Estimated by a model fitted to DFT

estimated HSE06 gives Na on Ge's site next to W on Ge's site in alpha-quartz GeO2 (P3121) a complex binding energy (Fermi level in the middle of the gap, isolated defects minus complex) of 3.44 eV.